Machine-learning estimates, not calculations

Formula; Symmetry; Case; Theory; Result
diamond (C); -; interstitial C next to interstitial N; estimated HSE06; energy gain upon C_i(0) + N_i(-1) → C_i–N_i(-1) 4.53 eV
zinc-blende GaAs; -; Ta-on-Ga substitution paired with the Al_Ga substitutional defect at nearest-neighbour distance; ML-estimated HSE06; binding energy (positive if they attract) (Al_Ga(0) + Ta_Ga(0) → Al_Ga–Ta_Ga(0)) 0.04 eV
baddeleyite (ZrO2); -; Ga_Zr-W_Zr pair; estimated HSE06; binding energy when E_F lies at the host's own trapped hole's level -0.03 eV
diamond cubic Si; Fd-3m; C_Si-Sc_Si complex; surrogate HSE06; fixed-charge binding energy for C_Si(0) + Sc_Si(-1) → C_Si–Sc_Si(-1) 0.87 eV
3C-SiC; -; 1NN complex of Al occupying one C site with a single B atom replacing C; estimated HSE06; binding energy evaluated at the conduction band's bottom -0.44 eV
α-quartz SiO2; -; nearest-neighbour configuration of Be on the Si sublattice and a vacancy on the Si sublattice; ML-estimated HSE06; energy gain upon Be_Si(-2) + v_Si(0) → Be_Si–v_Si(-2) 1.24 eV
monoclinic HfO2; -; Mn at an interstitial site paired with the Cu_i defect at nearest-neighbour distance; ML-HSE06; equilibrium binding energy at mid-gap 0.28 eV
bixbyite In2O3; -; single Ti atom replacing In next to W on the In sublattice; ML-HSE06; binding energy, neutral complex from neutral partners -0.51 eV
α-quartz GeO2; P3121; interstitial K atom and Co at an interstitial site on neighbouring sites; ML-predicted HSE06; Fermi-level-dependent binding energy at mid-gap -0.52 eV
α-Ge; -; interstitial lithium paired with a sodium atom at an interstitial site; surrogate HSE06; binding energy for all-neutral constituents 0.05 eV
wurtzite GaN; -; complex of interstitial Ga and interstitial Ni; ML-predicted HSE06; binding energy (positive if they attract) (Fermi level at mid-gap) 0.24 eV
orthorhombic Si2N2O; -; Zn on Si's site next to a vacancy of Si; ML-estimated HSE06; binding energy for E_F pinned at mid-gap -0.56 eV